Calculated results with some random noise added

Within approximate HSE06, a nearest-neighbor pair of a vacant Zn site and F substituting for O in wurtzite ZnO (P63mc) is found to have a transition level above valence band (0/-1) of 1.05 eV.
A nearest-neighbor pair of interstitial hydrogen and fluorine replacing an oxygen atom in Si2N2O (Cmc21) was studied in approximate HSE06, where its complex binding energy, F_O(+1) + H_i(+1) → F_O–H_i(+2) equals -1.14 eV.